Approximate values from a learned model for possibly hypothetical materials (not simulated directly):

formula  symmetry  case  method  remark  result
a-HfSiO₄ with a Ni₃Rh overlayer  -  -  ML-r2SCAN  a learned potential made the glass  unrelaxed Wad 1.1 J m-2
RhSn₂–GaP(110) interface  -  -  ML-r2SCAN  -  specific interface energy γi 0.9 J m-2
CdSe/MgSe on ZnTe(110)  -  -  ML-HSE06 + spin-orbit coupling  this method failed a lab check  hole barrier from CdSe into MgSe 0.8 eV
Li₁₅Ga₂N₂  P3m1  -  ML-r2SCAN  -  predicted E_gap 0.0 eV
ZnSe(100) [F4̄3m] with a SrO(100) [Fm3̄m] overlayer  -  -  ML-r2SCAN+rVV10 with HSE06 band edges  -  hole barrier from SrO into ZnSe -1.4 eV
Y₃GeS₂  P4/mmm  -  ML-r2SCAN  -  bulk resistivity at room temperature 23 micro-ohm cm
Cs₃Li₂Tc₂PbCl₁₅  P2₁  -  ML-r2SCAN+rVV10  -  E_form -1.7 eV per atom
SrPtAs₂O₅  P2₁/c  -  ML-r2SCAN  without LO-TO splitting  highest Γ-point phonon frequency 842 cm-1
InₓAl₁₋ₓAs (x = 0.5625)/GaP, strained to GaAs (001)  -  -  ML-HSE06 + spin-orbit coupling  this method failed a lab check  hole barrier from In₀.₅₆₂₅Al₀.₄₃₇₅As into GaP 0.2 eV
NbCoGe  Pnma  -  ML-r2SCAN  -  incompressibility 208 GPa
B4Sb4Te9Se4S3  P-1  -  ML-r2SCAN+rVV10  -  CBM effective mass 0.5 m₀
V₂Si₆TeO₁₃  C2/c  neutral vacancy on the O sublattice, O-rich limit  ML-r2SCAN  -  defect formation enthalpy ΔHf 5.4 eV
PtBi–InGaAs₂(001) interface  -  -  ML-r2SCAN with HSE06 band edges  this method failed a lab check  n-type barrier height 0.0 eV
Rb₂Co₂CuS₄  C2/m  -  ML-r2SCAN  -  effective mass (holes) 2.8 m₀
(101̄)-oriented K₂O₂·8H₂O surface  C2/c  from the bulk band edges  ML-r2SCAN+rVV10  -  VBM depth below vacuum 5.0 eV
(1̄21)-oriented CaPbS₂I₂ surface  P1̄  from the bulk band edges  ML-r2SCAN+U+rVV10  -  VBM depth below vacuum 6.2 eV
LiSe  P2₁/c  T = 300 K  ML-r2SCAN  -  lattice thermal conductivity κl in the absence of isotopic disorder 1.5 W/mK
Ir  Fd3̄m  diffusion of interstitial Ir, path: the easiest  ML-r2SCAN on a learned potential's paths  -  migration barrier 0.8 eV
AlNb on amorphous HfO2  -  -  ML-r2SCAN  a learned potential made the glass  unrelaxed Wad 2.2 J m-2
amorphous Zn-In-Ga-O (cation ratio Zn:In:Ga = 55:29:16)  -  -  ML-r2SCAN+rVV10  a learned potential made the glass  ΔE_form -1.7 eV per atom
PH4Al(C2O4)2·2H2O  P6222  -  ML-r2SCAN+rVV10  -  CBM effective mass 10 m₀
C₁₈H₆F₆N₂O₄  P2₁/c  Se-for-F substitution  ML-r2SCAN+rVV10 with HSE06 band edges  further charges may be stable  (0/-) level relative to the valence band maximum 2.0 eV
B₂S₂O₉ (2L)  -  -  ML-r2SCAN+rVV10  this method failed a lab check  work of separation W_sep 0.24 J m-2
GaAs₁₋ₓPₓ (x = 0.0625)/HgₓMg₁₋ₓS (x = 0.125), strained to GaAs (001)  -  -  ML-HSE06 + spin-orbit coupling  this method failed a lab check  hole barrier from GaAs₀.₉₃₇₅P₀.₀₆₂₅ into Hg₀.₁₂₅Mg₀.₈₇₅S 2.1 eV
Li2Sn3I8  C2/m  (100) surface  ML-r2SCAN  -  VBM depth below vacuum 6.0 eV
YSi₂(101̄0) [P6/mmm] grown on BeO(0001)A [P6₃mc]  -  -  ML-r2SCAN+rVV10  this method failed a lab check  W_sep 1.2 J m-2
(301)-oriented Sc₂RuC₂ surface  P4/mbm  -  ML-r2SCAN  -  work function Φ 3.4 eV
(111̄)-oriented NiCr₂O₇ surface  C2/c  from the bulk band edges  ML-HSE06  -  VBM depth below vacuum 9.6 eV
Y₂CoCuC  P4/mmm  -  ML-PBEsol  -  E_form -0.3 eV per atom
1L Bi₂Te₃/Mg(101̄0)  -  -  ML-r2SCAN+rVV10  -  work per unit area to rigidly separate the interface 0.8 J m-2
La2Ir5C4  Fmmm  -  ML-r2SCAN  -  intraband plasma frequency 3.2 eV
amorphous GaMgSnOx (Ga:Mg:Sn = 64:19:17)  -  -  ML-r2SCAN+rVV10  a learned potential made the glass  ΔE_form -2.1 eV per atom